orthorhombic barium zinc gallium silicide (BaZnGa2Si) in Imm2, orthorhombic by ML-r²SCAN → total solar absorptance of an opaque surface 43 %
monoclinic As3GeNa5 in P21/c, monoclinic by ML-r²SCAN → m*_DOS,h 2.3 mₑ
NaPb3Se4 in P63/mmc by ML-r²SCAN → N(EF) 0.42 per eV per atom
trigonal BrSb5Sr8 in P312, trigonal by ML-r2SCAN+SOC → r2SCAN+SOC band gap 1.1 eV
tetragonal indium aluminum phosphide (InAlP2) in P-4m2, tetragonal, point defect Sn_In by ML-r2SCAN with HSE06 band edges (remark: further charges may be stable) → E_CBM - E(0/1+) 0.1 eV
VNb3O6 in P63/mcm by ML-r²SCAN → elastic tensor component C13 104 GPa
triclinic Cl3H3I3NY2 in P-1, triclinic by ML-r2SCAN+SOC → conduction-band spin-splitting coefficient α 0.000 eV Å
cubic Ba3CaNOSb in I213, cubic by ML-r2SCAN+rVV10 shifted to the HSE06 gap → long-wavelength refractive index 2.7
orthorhombic lithium aluminum sulfide (Li7Al2S2) in Pmmm, orthorhombic by ML-r²SCAN → longitudinal speed of sound 6.9 km s⁻¹
trigonal Sc-Al-Zn compound Sc3Al10Zn5 in P3m1, trigonal by ML-r²SCAN → bulk/shear modulus ratio 2.0
monoclinic AuGa19Pd4Pt15Si3 in Cm, monoclinic by ML-r²SCAN → DOS at EF with SOC 0.26 per eV per atom
HgIn2Se3Br2 in C2 by ML-r2SCAN+SOC → SOC-induced valence-band spin splitting 10.6 meV
Sc4P2Se2S in C2/m by ML-r2SCAN+rVV10 → pressure coefficient of the band gap dE_g/dP -52 meV/GPa
orthorhombic GeS in Pmmn, orthorhombic by ML-r²SCAN → universal anisotropy index A^U 4
tetragonal Ba3Ca3N2Sb2 in I-42m, tetragonal by ML-r2SCAN shifted to the HSE06 gap+SOC → index of refraction at 589 nm for light polarized perpendicular to the c-axis 3.3
M′-fergusonite-structured YTaO4(010)–Na(110) interface by ML-r2SCAN+rVV10 (remark: this method failed a lab check) → effective work of adhesion min(W_sep, 2γ_metal) 0.43 J/m²